Calculated results with some random noise added

formula; space group; case; method; result
monoclinic HfO2; P21/c, no. 14; pair made of Y on the Hf site and Mg on the Hf site (Y_Hf–Mg_Hf); approximate HSE06; acceptor ionization energy (−/0) 0.86 eV
α-Al2O3; R-3c; F on O's site next to Mg on Al's site; approximate HSE06; binding energy Eb (n-type limit, EF = Ec, > 0 is attractive) -0.1 eV